Surrogate-model predictions

Formula, Method, Remark, Interface separation energy [J m⁻²]
FePd(001) [P4/mmm]/Bi2SiO5(110) [Cmc21] stack, ML-estimated r2SCAN+rVV10, this method failed a lab check: work of separation, 2.3